Cs₃La₃Zn₁₁Fe₂Te₉Se₁₀ [P-1, triclinic] was studied in ML-r²SCAN+rVV10, where its hole mass equals 7.5 m_e. amorphous Ni41B48P11 was studied in ML-DFT (r2SCAN) (remark: a learned potential made the glass; the modulus is about 15% above a fully relaxed glass's), where its Young's modulus equals 167 GPa. MoO(AsO₄) [Cc, monoclinic] was studied in ML-r²SCAN+U and HSE06, where its static dielectric constant equals 9.5. A neutral Ni vacancy in Pr3Ni6Bi2 [Im-3m] (Ni-rich) was studied in ML-DFT (r2SCAN), where its formation energy equals 0.45 eV. Within ML-r²SCAN+U, Ni₂CoPO₆ [P1, triclinic] is found to have a formation energy of -1.63 eV per atom. Within ML-r²SCAN+rVV10, the HgZn₆BeTe₈ (100) surface [P-42m, tetragonal] (from the bulk band edges) is found to have an ionization energy of 5.26 eV. HgCd4Se5 [I-4] was studied in ML-DFT (r2SCAN), where its electronic permittivity by r2SCAN equals 7.58. Within ML-r²SCAN+rVV10, the Ta₅Mn₃Nb₆Se₂S₂₀ (001) surface [P2₁, monoclinic] is found to have a surface energy of 0.46 J/m². Sr₂Hf₃In₈Ag₃ [P2, monoclinic] was studied in ML-r²SCAN, quasi-harmonic to first order, where its mean linear thermal expansion at 300 K by r2SCAN equals 14.8 10⁻⁶/K. Within ML-r²SCAN and HSE06, SrCaZnAsP [Cmc2₁, orthorhombic] is found to have a static dielectric constant of 15.8. Within ML-r²SCAN+rVV10, non-crystalline (GeO₂)₀.₅₆(SiO₂)₀.₄₄ (remark: a learned potential made the glass) is found to have a density of 3.02 g/cm³. YP₂C₂ [P4/mbm, tetragonal] was studied in ML-DFT (r2SCAN), where its plasma energy in r2SCAN equals 4.17 eV.